ScSbWO₇ in Pnna, no. 52 by ML-r2SCAN+rVV10 => predicted band gap 2.74 eV
amorphous Ge9Si10Se54Te27 by ML-r2SCAN+rVV10 (remark: a learned potential made the glass) => ρ 4.41 g cm⁻³
glassy Hf₀.₆₅Si₀.₂₃Ge₀.₁₂O₂ by ML-r²SCAN (remark: a learned potential made the glass) => static relative permittivity εr 12.7
Mn2RhSn in F-43m by ML-r²SCAN => heat of formation -0.31 eV/atom
FeAsS in P21/c, interstitial H by ML-r2SCAN with HSE06 band edges (remark: further charges may be stable) => (1+/0) CTL above the VBM 0.97 eV
Sr₅Co₅O₁₄ in C2, no. 5 by ML-r2SCAN+U => mh* 13.8 m₀
glassy Ga₅Ge₂₂Te₇₃ by ML-r2SCAN with HSE06's shift (remark: a learned potential made the glass; this method failed a lab check) => predicted Tauc gap 0.60 eV
MnFeRhO₄ in P2, no. 3 by ML-r2SCAN+U => conduction-band effective mass 5.6 m₀
Ni₂VAl in Fm3̄m, no. 225, (321) surface by ML-GGA-PBEsol => work function 4.45 eV
MgZr₅Sb₃ in P6₃/mcm, no. 193 by ML-r²SCAN => predicted band gap 0.00 eV
FrIn₅S₈ in C2/m, no. 12, (001) surface by ML-RPBE => adsorption energy of OH calculated with the RPBE functional 1.26 eV
NbCoIrZn in F4̄3m, no. 216 by ML-r²SCAN => bulk modulus 217 GPa
Sn₈PdRh₇ in Pm3̄n, no. 223, (111) surface by ML-RPBE => adsorption energy of OH calculated with the RPBE functional 0.32 eV
Mg₂CdSeS₂ in Cmc2₁, no. 36 by ML-r2SCAN+rVV10 (remark: without LO-TO splitting) => highest-frequency Γ mode without LO–TO splitting 348 cm-1
SrGeF₆ in P4₂/m, no. 84, calculated at 300 K by ML-r²SCAN => isotopically pure κph 1.63 W m⁻¹ K⁻¹
SrHf₀.₂₅Sn₀.₇₅O₃/Ba₀.₅Sr₀.₅Zr₀.₇₅Hf₀.₂₅O₃ heterojunction, coherently strained to (001)-oriented BiScO₃ by an ML model of a dielectric-dependent hybrid with spin–orbit coupling (remark: this method failed a lab check) => CBO (Ba₀.₅Sr₀.₅Zr₀.₇₅Hf₀.₂₅O₃ relative to SrHf₀.₂₅Sn₀.₇₅O₃) 0.39 eV
ScZn4 in I4/m, (110) surface by ML-r²SCAN => work function 4.10 eV
ZnInHfN₃ in P2₁, no. 4, O_N defect, at the allowed chemical potentials that minimize its formation energy by ML-r2SCAN with HSE06 band edges (remark: further charges may be stable) => midgap formation energy -0.01 eV
Cu2NaAlSe4 in I-42m by ML-r²SCAN => plasma frequency 2.52 eV
MoAs₂Te₂ in P3m1, no. 156, Clᵢ defect, at the allowed chemical potentials that minimize its formation energy by ML-r2SCAN with HSE06 band edges (remark: further charges may be stable) => midgap formation energy 2.42 eV
glassy HfO₂-Al₂O₃-Ta₂O₅ (29.5 mol% Al₂O₃ and 4.7 mol% Ta₂O₅, balance HfO₂) by ML-r2SCAN+rVV10 (remark: a learned potential made the glass) => formation energy per atom -3.47 eV/atom
melt-quenched amorphous C₇Co₆₉K₂₄ by ML-r²SCAN (remark: a learned potential made the glass; the modulus is about 15% above a fully relaxed glass's) => Young's modulus E 44.7 GPa
monoclinic Na₂CoSiO₄ by ML-r2SCAN+U => G 31.3 GPa
CsZr₂N₃ in P3̄m1, no. 164, neutral V_N defect, N-rich growth conditions by ML-GGA-PBEsol => energy of formation 3.09 eV
Bi₂S₃ in R3̄c, no. 167, V_S migration, ion charge: -2, path: the easiest by ML-r2SCAN on a learned potential's paths => migration barrier Em 0.67 eV
Hf₂Co₂SiSO₁₂ in P1̄, no. 2 by ML-r²SCAN => optical dielectric constant calculated with r2SCAN 4.72
BaPdF₆ in R3̄, no. 148, neutral V_F defect, F-rich growth conditions by ML-r2SCAN+U => energy of formation 2.75 eV
MnFe₄Al₅ in P4/mmm, no. 123, (001) surface by ML-r²SCAN => work function 3.93 eV
BaAu₃In₃ in Pmmn, no. 59 by ML-PBEsol with spin–orbit coupling => electron-phonon resistivity at 300 K 32.5 μΩ·cm
bilayer HfNCl by ML-r2SCAN+rVV10 (remark: this method failed a lab check) => interfacial work of separation 0.251 J m-2
cubic NdSe(100)/hexagonal MoTe₂(0001) by ML-r2SCAN+rVV10 with HSE06 band edges (remark: this method failed a lab check; 4f levels left out) => Ec − EF at the interface 0.25 eV
Ti9Nb3B8Rh4 in P-6m2 by ML-r²SCAN => ħω_p (r²SCAN) 2.59 eV